<!-- Zr<sub>0.44</sub>Sn<sub>0.56</sub>PbO<sub>3</sub> (P4mm, no. 99) ML-estimated lattice constant c: 6.45 angstroms -->